Machine-learning estimates, not calculations

When P6/mmm YGa2(11-20) on Fm-3m Li2O(111) is calculated with estimated r2SCAN+rVV10 (remark: this method failed a lab check: work of separation), the work of separation per unit area is 0.69 J/m^2.